Estimates, from a fitted model

# ML-estimated electronic dielectric constant; ML-estimated bulk modulus B [GPa]; ML-estimated Debye temperature Θ_D [kelvin]
Sr2.7Ca0.3Al3N5 | 4.63, 113, 484
Al₀.₆₄In₀.₁₃Ga₀.₂₁₈₅Cr₀.₀₁₁₅N | 4.60, 187, 710
Pb6Bi6S17 | 13.2, 42.8, 189
TlAlTe₂ | 9.7, 23.0, 153
Ca₂O₃ | 3.27, 106, 560
Sr(SbH₄)H | 5.5, 19.6, 243
Ba₃Sb₃Ga [No. 14] | 10.4, 30.7, 182
Sr₃PN | 7.3, 56, 325
CaNi₃Ti₄O₁₂ | 5.6, 206, 658
LiCaAs | 7.7, 46.2, 386
CaCu3Sn4O12 | 4.61, 199, 549
CuH₅Rb₅O₆ | 2.63, 25.2, 221
La₂.₆Ba₀.₄Br₄ | 6.3, 30.6, 172
PrNb2AgGeO9 | 4.67, 122, 396
Tl0.97K0.03Br | 5.3, 20.8, 122
YTi₃Bi₃O₁₂ | 6.0, 111, 392
YScSe₃ | 7.8, 62, 264
Nd4MgO7 | 4.30, 143, 416
Cd₂GeS₄ | 5.4, 44.4, 236
Zn₀.₈Be₀.₂Te | 7.3, 54, 239
BaZnCr₂O₈ | 4.01, 54, 323
Fe₀.₀₅Mg₀.₉₅O | 3.04, 166, 897
CoCl₃ | 4.42, 23.1, 228
Rb₄AlCo₂I₁₁ | 3.84, 12.7, 113
BaZr₃Si₃O₁₃ | 3.37, 116, 516
Ba0.7W0.3Fe0.89F4 | 2.38, 56, 295
Cs6CoCl8 | 2.56, 15.5, 147
K₀.₆Ag₁.₄Se | 6.9, 36.0, 169
YbScO₃ | 4.04, 177, 496
Ca0.1Ge0.9Se | 13.4, 34.9, 225
RbAlS2 | 3.54, 24.6, 218
BeBi₂O₄ | 5.1, 56, 265